Values estimated by a neural network for real and hypothetical materials:

Crystal & Symmetry & System & Theory & Remark & Result \\
\hline
Y$_2$Ni$_2$GeSi & P$\bar{6}$m2, hexagonal & - & ML-r2SCAN meta-GGA & - & Drude plasma energy ħΩ_p 4.43 eV \\
K$_4$AlPoPdI$_7$ & P4/mnc, tetragonal & - & ML-r2SCAN+rVV10 & - & E$_f$ -1.16 eV/atom \\
BiIn$_3$Te$_6$(0001) surface & P$\bar{3}$1m, trigonal & - & ML-r2SCAN+rVV10 & - & valence band maximum below the vacuum level 5.48 eV \\
ordered V$_3$Ge$_{0.5}$Si$_{0.5}$(110) surface & Pm$\bar{3}$, cubic & - & ML-r2SCAN meta-GGA & - & work function Φ 4.05 eV \\
ZnO/Mg$_{0.0625}$Cd$_{0.0625}$Zn$_{0.875}$O, (10$\bar{1}$0) orientation, at the in-plane lattice constant of In$_{0.0625}$Ga$_{0.9375}$N & - & - & ML-HSE06 with spin–orbit coupling & this method failed a lab check & band offset VBM(ZnO) − VBM(Mg$_{0.0625}$Cd$_{0.0625}$Zn$_{0.875}$O) 0.01 eV \\
CaPtF$_6$(110) surface & Fm$\bar{3}$m, cubic & from the bulk band edges & ML-r2SCAN meta-GGA & - & valence band maximum below the vacuum level 8.67 eV \\
MgBr$_2$(0001) on ZnPtF$_6$(01$\bar{1}$2) & - & - & ML-r2SCAN+rVV10 with HSE06 band edges & - & band offset VBM(MgBr$_2$) − VBM(ZnPtF$_6$) 2.10 eV \\
Ca$_3$MoAl$_2$(10$\bar{1}$4) surface & P$\bar{3}$m1, trigonal & - & ML-r2SCAN meta-GGA & - & work function Φ 2.86 eV \\
Cu$_2$MgSiS$_4$(010) on YF$_3$(101) & - & - & ML-r2SCAN+rVV10 with HSE06 band edges & - & band offset VBM(Cu$_2$MgSiS$_4$) − VBM(YF$_3$) 5.38 eV \\
Mg2TiO4 & I-4 & (310) surface, from the bulk band edges & ML-r2SCAN meta-GGA & - & valence band maximum below the vacuum level 7.29 eV \\
Nb$_4$Bi$_3$(100) surface & I4/mmm, tetragonal & - & ML-RPBE & - & C adsorption energy (RPBE) 2.03 eV \\
C$_{14}$H$_{18}$O$_{10}$S$_2$ & P$\bar{1}$, triclinic & - & ML-r2SCAN+rVV10 & - & incompressibility 15.7 GPa \\
Ir$_2$Fe(0001) surface & P$\bar{3}$m1, trigonal & - & an ML model of the study of adsorption in HSE06 (starting from r2SCAN's structures) & - & E$_{ad}$ of H using HSE06 -0.44 eV \\
ZrTe$_5$(021) on a Te$_2$O$_5$(001) substrate & - & - & ML-r2SCAN+rVV10 with HSE06 band edges & this method failed a lab check & Schottky barrier to the conduction band 0.36 eV \\
stack with a mixed oxide of magnesium (50%) and scandium (50%) between amorphous SiO$_2$ and amorphous HfO$_2$ & - & - & ML-r2SCAN meta-GGA & a learned potential made the glass; this method failed a lab check; the HfO2 is largely crystalline & threshold-voltage change (ΔV$_{TH}$) -0.256 V \\
NaAt·2H$_2$O & P$\bar{1}$, triclinic & - & ML-HSE06 hybrid DFT & - & predicted bandgap energy 3.92 eV \\
Si$_8$H$_{12}$N$_2$O$_8$Zn & P2$_1$/c, monoclinic & - & ML-r2SCAN+rVV10 & - & effective hole mass 7.7 m₀ \\
a-(TeO$_2$)$_{0.612}$(ZnO)$_{0.245}$(ZrO$_2$)$_{0.122}$(Ga$_2$O$_3$)$_{0.02}$ & - & - & ML-r2SCAN meta-GGA & a learned potential made the glass & static relative permittivity 17.8 \\
Na$_2$MgBr$_4$ & Pnma, orthorhombic & - & ML-r2SCAN meta-GGA & - & r2SCAN electronic dielectric constant 2.59 \\
NiSnBi$_8$Se$_5$ & R$\bar{3}$m, rhombohedral & - & ML-r2SCAN+rVV10 & - & E$_f$ -0.21 eV/atom \\
Cu2CdSiSe4 & Pmn21 & P on Si's site & ML-r2SCAN with HSE06 band edges & further charges may be stable & (0/−) CTL above the VBM 1.33 eV \\
La5Si3 on GaN(000-1) & - & - & ML-r2SCAN with HSE06 band edges & this method failed a lab check & Schottky barrier to the conduction band 0.96 eV \\
TaIr on an AlN(10$\bar{1}$0) substrate & - & - & ML-r2SCAN meta-GGA & - & interfacial energy per unit area (γ$_{int}$) 2.42 J/m^2 \\
rhombohedral trifluoride-structured AlF$_3$(11$\bar{2}$0)–Cd(0001) interface & - & - & ML-r2SCAN+rVV10 with HSE06 band edges & - & Schottky barrier to the conduction band 1.11 eV \\